Estimates from a network trained on simulations for known or invented materials:

Crystal; Space group; Case; Method; Remark; Transition level above valence band (+1/0) [eV]
VYO₄; #60; O vacancy (Vac(O)); ML-r2SCAN with HSE06 band edges; further charges may be stable; 3.88
NaLa₃SiS₇; #173; As-on-Si substitution (As(Si)); ML-r2SCAN+rVV10 with HSE06 band edges; further charges may be stable; 1.97
Ba₇Zr(CoO₃)₆; #148; N-on-O substitution (N(O)); ML-DD-RSH-CAM; further charges may be stable; 1.75
Ba₃SrZn₂W₂O₁₂; #160; La-on-Sr substitution (La(Sr)); ML-r2SCAN with HSE06 band edges; further charges may be stable; 3.89
ZnGa₄As₄S; #160; Si-on-Ga substitution (Si(Ga)); ML-HSE06; further charges may be stable; 1.46
titanium(IV) oxide (TiO₂); #141; Al-on-Ti substitution (Al(Ti)); ML-r2SCAN with HSE06 band edges; further charges may be stable; 0.64
Mg₂P₂Se₆; #12; antisite Se on the P sublattice (Se(P)); ML-HSE06; further charges may be stable; 1.44
Cd₄TeSeS₂; #121; In-on-Cd substitution (In(Cd)); ML-HSE06; further charges may be stable; 1.60
BaGe₂As₂; #105; Mo-on-As substitution (Mo(As)); ML-DD-RSH-CAM; further charges may be stable; 0.07
Cd₄ZnSe₅; #160; antisite Se on the Zn sublattice (Se(Zn)); ML-r2SCAN+rVV10 with HSE06 band edges; further charges may be stable; 0.34
BaCa4O5; C2/m; interstitial O; ML-r2SCAN with HSE06 band edges; further charges may be stable; 0.38
magnesium monosulfide (MgS); #225; Mo in an interstitial position (Moᵢ); ML-HSE06; further charges may be stable; 2.31
MgZnTe₂; #31; antisite Zn on the Te sublattice (Zn(Te)); ML-r2SCAN+rVV10 with HSE06 band edges; further charges may be stable; 1.10
aurous chloride (AuCl); #141; Cl vacancy (V(Cl)); ML-HSE06; further charges may be stable; 0.13
LiBa₂ReN₄; #11; La-on-Ba substitution (La(Ba)); ML-r2SCAN with HSE06 band edges; further charges may be stable; 2.76
AlTaO4; I41md; Br on O's site; ML-HSE06; further charges may be stable; 3.76